Machine-learning estimates, not calculations

When Ni_i diffusion in fluorite-type CaF2 (q=+1) is calculated with estimated r²SCAN, the migration barrier is 1.65 eV. We ran ML-predicted HSE06 on the (W_Al–Cr_i) defect complex in AlN (remark: shallow levels aren't counted) and found that its transition level above valence band (-1/-2) is 5.44 eV. We ran estimated HSE06 on Pt_i diffusion in zinc-blende BN (q=+2) and found that its migration barrier is 2.1 eV. We ran ML-HSE06 on the (As_In–Si_In) defect complex in InP and found that its binding energy (positive if they attract) (Fermi level at the conduction band's bottom) is 0.19 eV.